Properties predicted by machine learning (not calculations).

Calculations on Ca<sub>14</sub>H<sub>14</sub>CoN<sub>2</sub>O<sub>8</sub> (P-1, No. 2) with ML-r2SCAN+rVV10 and HSE06 yield an ε(0) of 12.0.

With ML-r²SCAN, we obtain for Li<sub>24</sub>Zr<sub>14</sub>Si<sub>4</sub>As<sub>3</sub>N<sub>29</sub> (P3m1, No. 156) an ε(0) of 32.4.

Calculations on Zn2GaMo3O8 (P43212) with ML-r2SCAN+U and HSE06 yield an ε(0) of 10.3.

Calculations on Rb<sub>2</sub>Al<sub>2</sub>Sb<sub>2</sub>O<sub>7</sub> (P-3m1, No. 164) with ML-r²SCAN yield an ε(0) of 6.7.

Calculations on CdHg<sub>2</sub>Se<sub>3</sub> (P2/m, No. 10) with ML-r2SCAN and r2SCAN+rVV10 yield an ε(0) of 20.8.

Calculations on SrLaCuO<sub>2</sub>(BO<sub>3</sub>) (P4bm, No. 100) with ML-r2SCAN and HSE06 yield an ε(0) of 15.0.

Calculations on CaLa<sub>2</sub>WO<sub>7</sub> (I-42m, No. 121) with ML-r²SCAN yield an ε(0) of 22.3.

Calculations on Y<sub>3</sub>O<sub>4</sub>F (Cc, No. 9) with ML-r²SCAN yield an ε(0) of 14.4.

With ML-r2SCANh, we obtain for MgAlBO<sub>4</sub> (Imma, No. 74) an ε(0) of 8.5.

With ML-r²SCAN, we obtain for KLi3ThO4 (R3) an ε(0) of 13.0.

Calculations on Tm6WO12 (R-3) with ML-r²SCAN yield an ε(0) of 21.7.

Calculations on Cu<sub>2</sub>SiB<sub>2</sub>Ir<sub>2</sub>S<sub>7</sub> (P2<sub>1</sub>/m, No. 11) with ML-HSE yield an ε(0) of 10.4.

With ML-r²SCAN, we obtain for NaScP<sub>2</sub>S<sub>6</sub> (Fdd2, No. 43) an ε(0) of 7.0.

Calculations on Na2HfCu4B2S8 (Pmc21) with ML-r2SCANh yield an ε(0) of 8.5.

Calculations on Cs<sub>2</sub>EuMg<sub>2</sub>I<sub>2</sub>Cl<sub>6</sub> (P-1, No. 2) with ML-r2SCAN and r2SCAN+rVV10 yield an ε(0) of 7.2.

Calculations on Mg5Hg4PoTe5Se3 (Amm2) with ML-r²SCAN yield an ε(0) of 13.0.